Estimates for ideal, clean interfaces

Crystal, Theory, Remark, Work of separation [J m⁻²]
cubic TiTc(110) deposited on hexagonal Zr3Al3C5(0001), estimated r²SCAN+rVV10, -, 3.09
orthorhombic HfSi(001) deposited on 4H SiC(11-20), estimated r²SCAN+rVV10, this method failed a lab check: work of separation, 2.3
rhombohedral LiPb(10-11) deposited on orthorhombic Y4C5(110), estimated r²SCAN+rVV10, -, 1.33
hexagonal LaCu2(10-11) deposited on cubic BeTe(111)B, estimated r²SCAN+rVV10, this method failed a lab check: work of separation, 1.45
cubic Nb3Au(100) deposited on tetragonal Ba3SiO5(001), estimated r²SCAN+rVV10, this method failed a lab check: work of separation, 1.86
tetragonal MnGa(001) deposited on orthorhombic Pd3S(001), estimated r²SCAN+rVV10, -, 3.5
W(110) (Im-3m) deposited on orthorhombic LaScO3(100), estimated r²SCAN+rVV10, this method failed a lab check: work of separation, 2.05
cubic ScPd3(111) deposited on rhombohedral B(10-11), estimated r²SCAN+rVV10, this method failed a lab check: work of separation, 3.51
tetragonal CoPt(001) deposited on GaSe(0001) (P-6m2), estimated r²SCAN+rVV10, this method failed a lab check: work of separation, 0.89
monoclinic MgMoO4(110) deposited on tetragonal AgGaSe2(110), estimated r²SCAN+rVV10, -, 0.37
trigonal Sb2Te(0001) deposited on cubic GaP(111)A, estimated r²SCAN+rVV10, this method failed a lab check: work of separation, 0.82
Ba(110) on ZrSi(210) (FeB structure), estimated r²SCAN+rVV10, "this method has passed no lab check, and failed one on pairs that react", 1.49
P-4m2 InGaAs2(100) [zincblende (110)] on Pnma CaSnO3(001), estimated r²SCAN+rVV10, -, 1.25
cubic NiO(100) deposited on hexagonal ZnO(10-10), estimated r²SCAN+rVV10, -, 1.21
P63/mmc Hf3Al3C5(0001) on P63/mmc Cr2AlC(10-10), estimated r²SCAN+rVV10, -, 2.08
Fm-3m Fe3Al(110) on I-42d ZnSnP2(101), estimated r²SCAN+rVV10, this method failed a lab check: work of separation, 2.33